# Surrogate-model predictions for possibly hypothetical materials (not simulated directly)

orthorhombic CsBeVS$_{3}$ (Pnma, orthorhombic) was studied in ML-HSE06 with spin-orbit coupling, where its predicted band gap equals 1.7 eV.
Ga2(GeN2)3 (R-3c) was studied in ML-HSEsol, where its predicted band gap equals 3.0 eV.